# Approximate values from a learned model for real and hypothetical materials (not first-principles results)

Crystal  Symmetry  Case  Method  Result
BrCeO4V  C2/m  absolute temperature 300 K  ML-r²SCAN  isotopically pure lattice thermal conductivity 2.26 W/mK
AlBi3Rh2O9  P-1  -  ML-r2SCAN+rVV10  κ_L (avg., isotopically pure, 300 K, r2SCAN-BTE) 3.4 W/mK
AgAsS2  P-1  absolute temperature 300 K  ML-r²SCAN  isotopically pure lattice thermal conductivity 0.79 W/mK
Ca7Cl2F12  P-6  absolute temperature 300 K  ML-r²SCAN  isotopically pure lattice thermal conductivity 1.93 W/mK
Mg2BN2I  Pbca  at 300 K  ML-r²SCAN  isotopically pure lattice thermal conductivity 1.99 W/mK
Sc2Ti3O9  C2/m  at 300 K  ML-r²SCAN  isotopically pure lattice thermal conductivity 4.3 W/mK
MoO6Sb2  C2/m  absolute temperature 300 K  ML-r2SCAN+rVV10  isotopically pure lattice thermal conductivity 4.1 W/mK
BiCa4OP  P2/c  absolute temperature 300 K  ML-r2SCAN+rVV10  isotopically pure lattice thermal conductivity 2.08 W/mK
AlCa3F6InO3  P2/m  absolute temperature 300 K  ML-r²SCAN  isotopically pure lattice thermal conductivity 2.67 W/mK
CdCrNi4O14W2  P-1  -  ML-r²SCAN  κ_L (avg., isotopically pure, 300 K, r2SCAN-BTE) 2.81 W/mK
CdSe2Zn  I-42d  absolute temperature 300 K  ML-r2SCAN+rVV10  isotopically pure lattice thermal conductivity 5.8 W/mK
MgAl2Se4  P-42m  temperature: 300  ML-r2SCAN+rVV10  κ_L (avg., isotopically pure, 300 K, r2SCAN-BTE) 12.8 W/mK
Ge7O16Pd  I2_12_12_1  -  ML-r²SCAN  κ_L (avg., isotopically pure, 300 K, r2SCAN-BTE) 14.1 W/mK
NaSmTe2  R-3m  temperature: 300  ML-r²SCAN  κ_L (avg., isotopically pure, 300 K, r2SCAN-BTE) 2.19 W/mK
Bi3Ge3O3Te9Y  Cc  -  ML-r²SCAN  κ_L (avg., isotopically pure, 300 K, r2SCAN-BTE) 0.56 W/mK
Ag2Ga2S3Te  C2  -  ML-r²SCAN  κ_L (avg., isotopically pure, 300 K, r2SCAN-BTE) 0.70 W/mK
SSb14Se22  Pnma  -  ML-r2SCAN+rVV10  κ_L (avg., isotopically pure, 300 K, r2SCAN-BTE) 0.75 W/mK
Al4Cu3O8  P-1  absolute temperature 300 K  ML-r2SCAN+U  isotopically pure lattice thermal conductivity 17.3 W/mK
SrHfSnS5  Pbam  -  ML-r²SCAN  κ_L (avg., isotopically pure, 300 K, r2SCAN-BTE) 1.84 W/mK
Be4NaRb3S12Tl4  P-4m2  temperature: 300  ML-r2SCAN+rVV10  κ_L (avg., isotopically pure, 300 K, r2SCAN-BTE) 0.85 W/mK
As2O22W5Zn3  C2/c  absolute temperature 300 K  ML-r²SCAN  isotopically pure lattice thermal conductivity 2.12 W/mK
BaO6U2  R-3m  absolute temperature 300 K  ML-r²SCAN  isotopically pure lattice thermal conductivity 4.7 W/mK
Al9Ba3Bi2La2Sb13  C2/c  -  ML-r2SCAN+rVV10  κ_L (avg., isotopically pure, 300 K, r2SCAN-BTE) 1.37 W/mK
SrPdMoO6  R-3  at 300 K  ML-r²SCAN  isotopically pure lattice thermal conductivity 4.7 W/mK